Machine-learning estimates for materials that may not exist (not first-principles results)

[ML-r2SCAN and HSE06] GdBO3 [No. 15]: ε(0) = 12.1
[ML-r2SCAN and HSE06] Li4LuHf2ScN6 [No. 115]: ε(0) = 39.6
[ML-DFT-r2SCAN] Ca4Sb2Se [No. 143]: ε(0) = 17.8
[ML-r2SCAN and r2SCAN+rVV10] MgHfSb2O8 [No. 65]: ε(0) = 13.2